Estimates for ideal, clean interfaces

According to surrogate r2SCAN+rVV10, a film of HfS₂(0001) on Rb₂Se(111) has a separation work of 0.26 J/m².

At the surrogate r2SCAN+rVV10 level, a film of As₂Se₃(010) on NaInSe₂(10-14) shows a separation work of 0.34 J/m².

According to surrogate r2SCAN+rVV10, a film of V(100) on Rb₂HgO₂(001) (remark: this method failed a lab check: work of separation) has a separation work of 0.28 J/m².

At the surrogate r2SCAN+rVV10 level, a film of NbIr(110) on LaSn₃(110) shows a separation work of 2.95 J/m².

At the surrogate r2SCAN+rVV10 level, Pm-3m LaSn3(100) on Pnma NiSi(001) shows a separation work of 2.07 J/m².

At the surrogate r2SCAN+rVV10 level, the Ti(0001)/Ni₂Si(100) interface (remark: this method has passed no lab check, and failed one on pairs that react) shows an ideal work of separation (W_sep) of 4.54 J/m².

According to surrogate r2SCAN+rVV10, a film of NiAl(110) on LuVO₄(110) (remark: this method failed a lab check: work of separation) has a separation work of 0.78 J/m².

At the surrogate r2SCAN+rVV10 level, a film of Ni₃Ge(100) on InTaO₄(110) (remark: this method failed a lab check: work of separation) shows a separation work of 1.96 J/m².

At the surrogate r2SCAN+rVV10 level, a film of Ni(111) on ZrAl₃(001) shows a separation work of 4.18 J/m².

At the surrogate r2SCAN+rVV10 level, the Re(0001)/RuSi(110) interface (remark: this method has passed no lab check, and failed one on pairs that react) shows an ideal work of separation (W_sep) of 4.68 J/m².

At the surrogate r2SCAN+rVV10 level, a film of rhombohedral Ga₂O₃(10-11) on BaMg₂Bi₂(10-11) shows a separation work of 1.17 J/m².

According to surrogate r2SCAN+rVV10, a film of SrGa₄(112) on LaS(100) has a separation work of 1.06 J/m².

According to surrogate r2SCAN+rVV10, P63/mmc Er(10-10) on Ia-3 Dy2O3(110) (remark: this method failed a lab check: work of separation) has a separation work of 2.41 J/m².

According to surrogate r2SCAN+rVV10, a film of YPd₃(100) on Al₄C₃(0001) (remark: this method failed a lab check: work of separation) has a separation work of 2.29 J/m².

According to surrogate r2SCAN+rVV10, a film of Cu(111) on NbRh₃(100) has a separation work of 4.04 J/m².

According to surrogate r2SCAN+rVV10, Im-3m V(100) on I4/mmm K2MgH4(001) (remark: this method failed a lab check: work of separation) has a separation work of 0.45 J/m².